Surrogate-model predictions

4H-carborundum [#186], Cu_i-P_Si
functional: ML-HSE06 hybrid DFT
remark: shallow levels aren't counted
transition level above valence band (+2/+1): 2.02 eV

bixbyite In2O3 [Ia-3], Zn on In's site next to interstitial Cr
functional: ML-predicted HSE06 hybrid DFT
binding energy (positive if they attract) (Fermi level at the host's own trapped hole's level): 0.92 eV

monoclinic HfO2 [P21/c], Li on Hf's site next to a vacancy of Hf
functional: ML-HSE06 hybrid DFT
remark: shallow levels aren't counted
transition level above valence band (0/-1): 1.07 eV

2H-aluminium nitride, Zn_Al-As_Al
functional: ML-HSE06 hybrid DFT
remark: shallow levels aren't counted
transition level above valence band (+1/-1): 3.66 eV

c-boron nitride, Be_i-Zr_B
functional: surrogate HSE06 hybrid DFT
remark: shallow levels aren't counted
transition level above valence band (+3/+1): 2.72 eV

β-Ga2O3 [C2/m], Li on Ga's site next to interstitial Ga
functional: ML-estimated HSE06 hybrid DFT
remark: shallow levels aren't counted
transition level above valence band (+3/+2): 0.27 eV

theta-aluminum(III) oxide [#12], Si_Al-Mn_Al
functional: ML-estimated HSE06 hybrid DFT
remark: shallow levels aren't counted
transition level below conduction band (0/-2): 0.04 eV

HfSiO4 [I41/amd], Be on Si's site next to a vacancy of O
functional: ML-estimated HSE06 hybrid DFT
binding energy (positive if they attract) (Be_Si(-2) + v_O(0) → Be_Si–v_O(-2)): -0.13 eV

ordered Hf0.5Zr0.5O2 [#7], Ti_Zr-Lu_Zr, alloy with ordered site occupancy
functional: ML-predicted HSE06 hybrid DFT
binding energy (positive if they attract) (Lu_Zr(0) + Ti_Zr(+1) → Lu_Zr–Ti_Zr(+1)): 0.28 eV

anatase titanium(IV) oxide [#141], diffusion of Ti-site Sb via Ti vacancies, triply negative
functional: estimated HSE06 hybrid DFT
migration barrier: 2.68 eV

α-quartz silicon(IV) oxide [#154], Zn_i migration, singly positive
functional: ML-HSE06 hybrid DFT
migration barrier: 0.05 eV

2H-tungsten(IV) selenide, Li_i-Re_W
functional: ML-HSE06 hybrid DFT
binding energy (positive if they attract) (Re_W(+1) + Li_i(+1) → Re_W–Li_i(+2)): -0.53 eV